crystal	space group	system	functional	remark	result
tetragonal Nb6TaS	P4/mmm, #123	-	ML-r²SCAN	-	Poisson ratio 0.360
triclinic CrSr2N3	P-1, #2	carbon replacing nitrogen (C(N)), growth conditions most conducive to defect formation	ML-r2SCAN with HSE06 band edges	further charges may be stable	formation energy with Fermi level at valence band top (charge 0) 0.62 eV
TlSbB2O6	Cc	at 300 K	ML-r²SCAN	-	frequency below which heat is carried (90%) 406 cm-1
Ba2AgIn2	C2/m	-	ML-r²SCAN	-	permittivity at 633 nm (ε2) 14.3